{"formula": "K2BaBi2", "sg": "Fmm2", "xc": "ML-r2SCAN+rVV10", "shear modulus [GPa]": 10}